CuAg5 in C2/m, (11-2) surface / ML-r²SCAN / ΔE_H* (r2SCAN) 0.02 eV
ReOsSi₂ in P2₁, (001) slab / ML-RPBE / DFT-RPBE adsorption energy E_ads of N -0.38 eV
LuMg₂SiSb₂Mo₅ in P2₁/c, (10-1) slab / ML-BEEF-vdW, on RPBE's structures / adsorption energy ΔE_O calculated with the BEEF-vdW functional -1.69 eV
CsK₇AgBr₃O₄ in Pmn2₁, (010) slab / ML-r²SCAN / ΔE_F* (r2SCAN) -0.44 eV